At the ML-r²SCAN level, Na2ZrWN4 (P21) shows an electronic dielectric constant of 5.53.
At the ML-HSEsol level, Mg2Cd2TeSe3 (C2) shows an electronic dielectric constant of 5.30.
At the ML-r2SCAN and r2SCAN+rVV10 level, YMgInS4 (Imma) shows an electronic dielectric constant of 5.59.
According to ML-r2SCAN and r2SCAN+rVV10, Li8Sb2Se (Immm) has an electronic dielectric constant of 6.97.
According to ML-r2SCAN+U and HSE06, Mg9MnSiBi2O16 (P-1) has an electronic dielectric constant of 3.91.
At the ML-r²SCAN level, CoGaO3 (Pna21) shows an electronic contribution to the dielectric constant from r2SCAN of 6.41.
At the ML-HSE level, LiTi4V2SbO16 (I222) shows an electronic dielectric constant of 4.74.
At the ML-r²SCAN level, HNa2VO4 (P21/c) shows an electronic dielectric constant of 2.73.
At the ML-r2SCAN and r2SCAN+rVV10 level, AgHgAsS3 (Cc) shows an electronic dielectric constant of 8.2.
At the ML-r²SCAN level, RbScO2 (R-3m) shows an electronic dielectric constant of 3.78.
At the ML-r²SCAN level, LiSbP2Se6 (R-3) shows an electronic contribution to the dielectric constant from r2SCAN of 8.3.
At the ML-r²SCAN level, BaNaSF (P4/nmm) shows an electronic dielectric constant of 3.39.